Crystal & Method & Remark & n-type Schottky barrier [eV] \\
\hline
Au(110)/1L-ZrS$_3$ junction & ML-r2SCAN+rVV10 with HSE06 band edges & this method failed a lab check & 0.11 \\
Cu(100)/1L-antimonene junction & ML-r2SCAN+rVV10 with HSE06 band edges & this method failed a lab check & 0.74 \\
Td-WTe$_2$/1L-SnS$_2$ junction & ML-r2SCAN+rVV10 with HSE06 band edges & this method failed a lab check & 0.26 \\
NbSe$_2$/1L-PtS$_2$ junction & ML-r2SCAN+rVV10 with HSE06 band edges & this method failed a lab check & 1.40 \\